## Sr2RhPd3Sn4 in I-42d
ML-r2SCAN results
opaque-surface solar absorptance α_sol: 35.5 %

## ScMo7N13 in P6_3/mmc
ML-r2SCAN results
opaque-surface solar absorptance α_sol: 59.7 %

## MoRu2Al8 in Immm
ML-r2SCAN results
opaque-surface solar absorptance α_sol: 54.0 %

## HgCuBi in F-43m
ML-r2SCAN results
opaque-surface solar absorptance α_sol: 33.3 %

## Na12Co5Sn31 in C2
ML-r2SCAN results
opaque-surface solar absorptance α_sol: 39.8 %

## Ca3Pt7Al2 in R-3m
ML-r2SCAN results
opaque-surface solar absorptance α_sol: 36.7 %

## Ir2AgSn4 in R-3m
ML-r2SCAN results
opaque-surface solar absorptance α_sol: 40.3 %

## Pd5BBi in P4/mmm
ML-r2SCAN results
opaque-surface solar absorptance α_sol: 38.4 %

## CaH in Fm-3m
ML-r2SCAN results
opaque-surface solar absorptance α_sol: 54.4 %

## Ti2Ta4V in P-1
ML-r2SCAN results
opaque-surface solar absorptance α_sol: 35.9 %

## RhZn6Bi2 in P-62m
ML-r2SCAN+rVV10 results
opaque-surface solar absorptance α_sol: 36.2 %

## Nb12AuGe3 in Pmmm
ML-r2SCAN results
opaque-surface solar absorptance α_sol: 36.3 %

## Zr9BiIn2 in P4/mmm
ML-r2SCAN results
opaque-surface solar absorptance α_sol: 39.1 %

## Ca2Mg3Pt2Ga in Cm
ML-r2SCAN results
opaque-surface solar absorptance α_sol: 33.8 %

## Ru3GaAl2 in Cmmm
ML-r2SCAN results
opaque-surface solar absorptance α_sol: 31.4 %

## Y9Zn8Fe6Au12 in I4/mmm
ML-r2SCAN results
opaque-surface solar absorptance α_sol: 37.2 %

## Sc4Ni2La5 in P2/m
ML-r2SCAN results
opaque-surface solar absorptance α_sol: 37.7 %

## ZrMnC2 in P6_3/mmc
ML-r2SCAN results
opaque-surface solar absorptance α_sol: 49.7 %

## La2MnMg3 in Cm
ML-r2SCAN results
opaque-surface solar absorptance α_sol: 35.7 %

## BaLaK2Sb2 in P-3m1
ML-r2SCAN+rVV10 results
opaque-surface solar absorptance α_sol: 69.5 %

## MoCrPd6 in P4/mmm
ML-r2SCAN results
opaque-surface solar absorptance α_sol: 33.6 %

## Sc2Cr2Ge in C2/c
ML-r2SCAN results
opaque-surface solar absorptance α_sol: 47.3 %

## SrTiCoP2 in I-4m2
ML-r2SCAN results
opaque-surface solar absorptance α_sol: 59.3 %

## RuPdAl2 in Fm-3m
ML-r2SCAN results
opaque-surface solar absorptance α_sol: 44.2 %